Crystal & Symmetry & System & Functional & Remark & Result \\
\hline
film of SnS (100) (Pnma) on NaYS$_{2}$ (0001) (R$\bar{3}$m) & - & - & ML-r²SCAN+rVV10 & this method failed a lab check & interfacial work of separation 0.43 J m⁻² \\
TiAl (101) on top of rock salt-structured TaC (001) & - & - & ML-r²SCAN+rVV10 & this method failed a lab check & interfacial work of separation 2.80 J m⁻² \\
Al$_{3}$Cu–a-HfO$_{2}$ interface, with 4.5 O/nm² at the interface & - & - & ML-r2SCAN & a learned potential made the glass & work per unit area to separate the interface without relaxation 3.19 J m⁻² \\
Ca$_{2}$CoCuN & P4/mmm, tetragonal & (100) slab & ML-PBEsol & - & work function Φ 2.78 eV \\
In$_{2}$GeTe$_{4}$ & Cmc2$_{1}$, orthorhombic & - & ML-r2SCAN & - & electronic part of the relative permittivity at the r²SCAN level 12.3 \\
junction between In$_{0.375}$Al$_{0.625}$As$_{0.75}$P$_{0.25}$ and InP, strained to GaP$_{0.5}$Sb$_{0.5}$ (001) & - & - & ML-HSE06 + spin-orbit coupling & this method failed a lab check & valence band offset E$_{v}$(In$_{0.375}$Al$_{0.625}$As$_{0.75}$P$_{0.25}$) − E$_{v}$(InP) 0.00 eV \\
Cs$_{2}$MgNb$_{2}$Se$_{6}$ & P2$_{1}$/c, monoclinic & - & ML-r²SCAN+rVV10 & - & heat of formation -1.23 eV atom⁻¹ \\
a-SiO$_{2}$/a-HfO$_{2}$ heterostructure with a ternary oxide interlayer of 50 cation% Eu and 50 cation% Mo & - & - & ML-r2SCAN & a learned potential made the glass; this method failed a lab check; the HfO2 is largely crystalline & change in threshold voltage -0.309 V \\
EuSi(PO$_{4}$)$_{2}$ & C2/m, monoclinic & point defect Br$_\text{O}$, under the most favorable growth conditions for the defect & ML-r²SCAN with HSE06 band edges & further charges may be stable & midgap formation energy 3.19 eV \\
AuPt–a-ZrO$_{2}$ interface, with 4.5 O/nm² at the interface & - & - & ML-r2SCAN & a learned potential made the glass; this method failed a lab check & eWF 6.02 eV \\
Na$_{16}$Ge$_{3}$P$_{16}$ & P2$_{1}$/c, monoclinic & - & ML-r2SCAN & - & modulus of rigidity (G) 18.6 GPa \\
a-W$_{20.7}$P$_{8.1}$O$_{49.2}$N$_{22.1}$ & - & - & ML-r²SCAN+rVV10 & a learned potential made the glass & formation energy per atom (E$_{form}$) -1.83 eV atom⁻¹ \\
Ti2CrOs3 & P-3m1 & - & ML-r2SCAN & - & heat of formation -0.43 eV atom⁻¹ \\
Rh$_{2}$ZrSn & I4/mmm, tetragonal & (112) slab & ML-RPBE & - & DFT-RPBE adsorption energy E$_{ads}$ of O -0.53 eV \\
a-Nb$_{0.8}$Ta$_{0.2}$O$_{2.5}$ on GaN & - & - & ML-r²SCAN with hybrid band edges & a learned potential made the glass; this method failed a lab check & ΔE$_{c}$ (Nb$_{0.8}$Ta$_{0.2}$O$_{2.5}$ relative to GaN) 0.80 eV \\
SnB2O4 & R-3 & - & ML-r2SCAN & - & effective mass of a hole (m*$_{h}$) 1.62 mₑ \\
La$_{4}$YAgSO$_{7}$ & P1, triclinic & - & ML-r2SCAN & - & ion-clamped dielectric constant 4.64 \\
Pb$_{2}$ZrTiO$_{6}$ (110) (I4mm) [perovskite (100)]/AgI (100) (F$\bar{4}$3m) heterointerface & - & - & ML-r²SCAN+rVV10 with HSE06 band edges & - & valence band offset E$_{v}$(Pb$_{2}$ZrTiO$_{6}$) − E$_{v}$(AgI) -0.74 eV \\
Fe$_{6}$Ga$_{5}$Si & Cm, monoclinic & - & ML-r2SCAN & - & predicted VBM–CBM gap 0.00 eV \\
Li$_{2}$HfTe$_{2}$Se & C2/m, monoclinic & T/K = 300 & ML-r2SCAN & - & isotopically pure lattice thermal conductivity 1.45 W/mK \\
a-SiO$_{2}$/a-HfO$_{2}$ heterostructure with a ternary oxide interlayer of 75 cation% Sc and 25 cation% Po & - & - & ML-r2SCAN & a learned potential made the glass; this method failed a lab check; the HfO2 is largely crystalline & change in threshold voltage -0.556 V \\
Zn$_{3}$PTe$_{4}$ & I$\bar{4}$2m, tetragonal & neutral point defect Vac$_\text{Zn}$, μ_Zn at the Zn-rich limit & ML-r²SCAN+rVV10 & - & formation energy E$_{f}$ 1.04 eV \\
K$_{2}$Mg$_{2}$Te$_{2}$S & C2/m, monoclinic & - & ML-r²SCAN+rVV10 & - & electron effective mass 0.31 mₑ \\
YHfCu$_{2}$Sr$_{2}$ & P$\bar{6}$m2, hexagonal & - & ML-r2SCAN & - & intraband plasma frequency 2.49 eV \\
vanadium & P6$_{3}$/mmc, hexagonal & Te in dilute solid solution & ML-r2SCAN & - & heat of solution with respect to the pure elemental solute -0.33 eV \\
VCoAl & Cmcm, orthorhombic & - & ML-r2SCAN & - & orientation-averaged linear expansion coefficient α(300 K) 9.1 ppm/°C \\
LaAl$_{7}$Ga$_{2}$Ag$_{6}$ & I4mm, tetragonal & - & ML-r2SCAN & - & predicted VBM–CBM gap 0.00 eV \\
Cu3ZrO4 & P1 & - & ML-r2SCAN & - & orientation-averaged linear expansion coefficient α(300 K) 8.0 ppm/°C \\
bismuth & R$\bar{3}$m, rhombohedral & Si in dilute solid solution & ML-r²SCAN+rVV10 & - & heat of solution with respect to the pure elemental solute 1.23 eV \\
AuSbP$_{2}$F$_{12}$ & P2$_{1}$/c, monoclinic & (21$\bar{2}$) slab, from the bulk band edges & ML-HSE06 & - & VBM depth below vacuum 9.09 eV \\
Ga-Y-Co amorphous alloy (11 at.% Y and 10 at.% Co, balance Ga) & - & - & ML-r2SCAN & a learned potential made the glass & formation energy per atom (E$_{form}$) -0.14 eV atom⁻¹ \\
Ba$_{2}$Bi$_{2}$Te$_{5}$ & P$\bar{3}$m1, trigonal & - & ML-r²SCAN+rVV10 & - & effective mass of a hole (m*$_{h}$) 0.75 mₑ \\